YFe(AsS4)2 in I-4m2 | ML-r2SCAN+U and HSE06 | max. energy harvesting FoM 0.21 GPa
GaInNa2Te2Se2 in No. 5 | ML-r2SCAN+rVV10 and r2SCAN | max. energy harvesting FoM 3.17 GPa
Au3AsO3 in No. 161 | ML-r²SCAN | max. energy harvesting FoM 0.63 GPa
C6H6CaBr2N2O in No. 7 | ML-r2SCAN+rVV10 and r2SCAN | max. energy harvesting FoM 0.18 GPa
HgCaTe2 in No. 6 | ML-r2SCAN+rVV10 and r2SCAN | max. energy harvesting FoM 2.75 GPa
Ti2FeCoO6 in No. 155 | ML-PBEsol+U | max. energy harvesting FoM 0.67 GPa
BiSbSeS3 in No. 29 | ML-r2SCAN+rVV10 and r2SCAN | max. energy harvesting FoM 0.86 GPa
HfV4O12 in C2 | ML-r²SCAN | max. energy harvesting FoM 1.25 GPa
GaCaSiN3 in No. 4 | ML-r²SCAN | max. energy harvesting FoM 5.09 GPa
Ca3Ga8Si4HgAs16 in No. 121 | ML-r2SCAN+rVV10 and r2SCAN | max. energy harvesting FoM 1.48 GPa
ZnSr4O5 in No. 79 | ML-r²SCAN | max. energy harvesting FoM 3.26 GPa
V3AsO7 in No. 6 | ML-r2SCAN+U and HSE06 | max. energy harvesting FoM 3.45 GPa
stannite CdCu2GeS4 | ML-r2SCAN+rVV10 and r2SCAN | max. energy harvesting FoM 0.95 GPa
Sb4Se3O3 in No. 26 | ML-r2SCAN+rVV10 and r2SCAN | max. energy harvesting FoM 2.26 GPa
Ti2ZnSc6Se14 in No. 143 | ML-r²SCAN | max. energy harvesting FoM 0.58 GPa
Sr8PtSi2O14 in C2 | ML-r²SCAN | max. energy harvesting FoM 7.86 GPa